- intermetallic La3Pd2In3 (C2/m, No. 12): ML-DFT-r2SCAN imaginary part of the interband dielectric function at 2 eV 17
- V3P2O8 (P21/c, No. 14): ML-r2SCAN+U+rVV10 energy separation to the next conduction band of the same spin 0.2 eV
- intermetallic Zr3MnAg2 (Cmmm, No. 65): ML-DFT-r2SCAN transport spin polarization 18 %
- junction between InxGa1−xP (x = 0.8125) and AlAs (substrate: In0.3125Ga0.6875As(110)): ML-HSE06 + SOC estimated band gap of In0.8125Ga0.1875P 1.5 eV
- strontium lead fluoride SrPbF4 (P4/mmm, No. 123): ML-DFT-r2SCAN valence-band density-of-states effective mass 5 mₑ
- cesium titanium niobium bromide Cs8TiNb3Br16 (P-1, No. 2), (011)-oriented surface, from the bulk band edges: ML-DFT-HSE06 electron affinity (EA) 2.4 eV
- intermetallic Mg4Zr2Ni3 (C2/m, No. 12): ML-DFT-r2SCAN TMF 69 K
- Cs3AgTe2 (R-3c): ML-DFT-HSE06 estimated fundamental gap including spin–orbit effects 2.6 eV
- lithium vanadium selenide Li3VSe4 (Pbcm, No. 57): ML-r2SCAN+rVV10 and r2SCAN ωLO,max 436 cm^-1
- Ni2CuMg5 (I4/mmm): ML-DFT-r2SCAN universal anisotropy 4
- intermetallic Mo3PdZn2 (P4/mmm, No. 123): ML-DFT-r2SCAN R(450 nm) 58 %
- Cs2ReH9 (Ccce): ML-DFT-r2SCAN estimated lowest direct energy gap with spin–orbit effects 5.1 eV
- CaSiN2 (P212121, No. 19): ML-r2SCANh average volume per atom 12 Å3/atom
- R-3m PdCoO2(01-15) on Cmcm NiB(010): ML-r2SCAN+rVV10 shortest nearest-neighbour distance across the interface 1.8 Å
- Tb4MgZnRu2S12 (P-1): ML-DFT-r2SCAN (remark: 4f moments left out) largest site-resolved magnetic moment 0.9 μB
- intermetallic HfBiZn4 (F-43m, No. 216): ML-DFT-r2SCAN spin-orbit-corrected cohesive energy E_coh 2.3 eV per atom